Formula, Symmetry, Case, Theory, Remark, Result
Cd(101̄0)–Bi₂Te₃ monolayer interface, -, -, ML-r²SCAN+rVV10 with HSE06 band edges, this method failed a lab check, Schottky barrier to the conduction band -0.74 eV
RuOs2S6, Pnnm, (101) surface, ML-r2SCAN, -, surface energy γ 1.28 J m⁻²